1. Sr0.5Pb0.5Sn0.75Ti0.25O3/PbSnO3 interface on SrHf0.75Ti0.25O3(001): an ML model of a dielectric-dependent hybrid + spin-orbit coupling (remark: this method failed a lab check) CBM of PbSnO3 relative to Sr0.5Pb0.5Sn0.75Ti0.25O3 -0.86 eV
2. La16.8Zr9.9Ti8.4Sr1.5O63.4 glass: ML-r2SCAN (remark: a learned potential made the glass) ε(0) 23.7
3. orthorhombic Al2ZnS4 (Cmc2_1), V_S defect, under the most favorable growth conditions for the defect: ML-r2SCAN with HSE06 band edges (remark: further charges may be stable) energy of defect formation with the Fermi level at the gap centre 1.75 eV
4. orthorhombic PtRuNiLu(100) surface (Pmmm): ML-r2SCAN surface energy per unit area 1.98 J m⁻²
5. fcc Zn, dilute Mo impurity: ML-r2SCAN solution energy relative to the elemental solute 1.16 eV
6. rhombohedral Mg5P2Te2 (R-3m): ML-r2SCAN m_h 0.59 m_0
7. ZrO2–Rh3W interface: ML-r2SCAN (remark: a learned potential made the glass) rigid work of separation 1.89 J m⁻²
8. cubic Hf2La2O7 (Fd-3m), P_O defect: an ML model of the study of a defect (r2SCAN, against HSE06's band edges) (remark: further charges may be stable) E_form (mid-gap Fermi level, growth conditions favoring the defect) 2.94 eV